triclinic Ag₂AlCa₂S₆Sc [No. 1] was studied in ML-HSE06, where its predicted Eg equals 2.54 eV. cubic Ba₂O₆SnZr [No. 225] was studied in ML-HSE06, where its predicted Eg equals 5.78 eV.